formula, theory, unrelaxed work of separation W_sep [J/m²]
monolayer GaSe on Hf(0001), ML-r2SCAN+rVV10, 4.26
VTe2 contact to single-layer ZrS3, ML-r2SCAN+rVV10, 0.30
monolayer PtS2 on NbSe2, ML-r2SCAN+rVV10, 0.31
monolayer MoSSe (Se side down) on HfSiS, ML-r2SCAN+rVV10, 0.30
TiTe2 contact to single-layer BiOCl, ML-r2SCAN+rVV10, 0.22
Pt(111) contact to single-layer h-BN, ML-r2SCAN+rVV10, 0.49
Ir(110) contact to single-layer MoSi2N4, ML-r2SCAN+rVV10, 0.77
Al(110) contact to single-layer GaS, ML-r2SCAN+rVV10, 0.32
Ta(110) contact to single-layer GaSe, ML-r2SCAN+rVV10, 4.20
monolayer MoSe2 on Ir(100), ML-r2SCAN+rVV10, 1.51
Fe(110) contact to single-layer ZrSe2, ML-r2SCAN+rVV10, 1.62
CoSi2(111) contact to single-layer SnO, ML-r2SCAN+rVV10, 1.21
CuZn(110) contact to single-layer Sb2Te3, ML-r2SCAN+rVV10, 0.82
monolayer HfS2 on Bi(0001), ML-r2SCAN+rVV10, 0.29
Tl(0001) contact to single-layer ZrNCl, ML-r2SCAN+rVV10, 0.37
Cd(0001) contact to single-layer PtS2, ML-r2SCAN+rVV10, 0.58
monolayer SnS2 on Fe(110), ML-r2SCAN+rVV10, 5.84
TiN(100) contact to single-layer GaTe, ML-r2SCAN+rVV10, 0.53
monolayer MoTe2 on Ag(111), ML-r2SCAN+rVV10, 0.78
CoSi2(111) contact to single-layer BiOI, ML-r2SCAN+rVV10, 0.28
As(01-12) contact to single-layer SnS2, ML-r2SCAN+rVV10, 0.33
CuZn(110) contact to single-layer PtS2, ML-r2SCAN+rVV10, 0.99
NbSe2 contact to single-layer MoTe2, ML-r2SCAN+rVV10, 0.35
TiTe2 contact to single-layer GaTe, ML-r2SCAN+rVV10, 0.24